Predictions of a model fitted to DFT for known or invented materials (not first-principles results).

ZrMnB4 (P6/mmm) | ML-r2SCAN | v_F,rms: 4.67 ×10⁵ m/s
CaCu2In (Fm-3m, no. 225) | ML-r2SCAN | v_F,rms: 8.1 ×10⁵ m/s
Sc2NiSnC (P4/mmm, no. 123) | ML-r2SCAN | v_F,rms: 4.70 ×10⁵ m/s
VAlPt (Pmmm) | ML-r2SCAN | v_F,rms: 4.17 ×10⁵ m/s
Sr2Au5Zr5 (Pmmm, no. 47) | ML-r2SCAN | v_F,rms: 3.07 ×10⁵ m/s
YAgGe (P-62m) | ML-r2SCAN | v_F,rms: 3.78 ×10⁵ m/s
Ti2FeTe2 (C2/m, no. 12) | ML-r2SCAN | v_F,rms: 1.82 ×10⁵ m/s
YSc15Zr4 (P4/mmm, no. 123) | ML-r2SCAN | v_F,rms: 1.84 ×10⁵ m/s